Estimates, from a fitted model

For each compound: ML-estimated atomic volume [Å^3]; ML-estimated polycrystalline bulk modulus [GPa]; ML-estimated Debye temperature [K]; ML-estimated Vickers hardness H_V [GPa]; ML-estimated formation enthalpy [eV/atom]
ytterbium aluminum lanthanum oxide (YbAl3La4O12): 12.03 176 485 11 -3.74
Zr5Ca4PbO2N: 20.0 95 318 5.5 -1.44
Pr2MgGeO6: 11.67 160 498 10 -3.19
Cl6NbTe2: 28.8 14.2 156 1.2 -0.98
AlNaS6Sb2Tl2: 25.8 24.6 175 0.72 -0.67
Gd0.63Y0.004Yb0.096Er0.02Sc0.25VO4: 13.39 130 417 6.4 -3.12
copper gold sulfide (Cu2AuS4): 18.76 53 237 2.2 -0.16
C3Cl4F6La3O2P3: 19.71 25.4 235 2.5 -2.38
As2H6O10Ti: 10.48 34.2 400 2.8 -1.51
Li4GaAsO6 [C2/c, monoclinic]: 10.46 71 530 4.6 -2.20
barium yttrium cobalt sulfide (BaY2CoS5): 22.3 65 292 3.3 -1.99
Ga7H7BrSb3S: 19.83 24.8 206 2.0 -0.18
H5FVO: 8.61 24.9 422 2.4 -0.95
vanadium iron sulfide (VFe3S8): 16.42 78 418 4.7 -0.62
GaH2C6I4N2O4: 21.0 9.8 167 1.9 -0.47
sodium magnesium oxide (Na4MgO3): 13.90 57 489 2.7 -1.86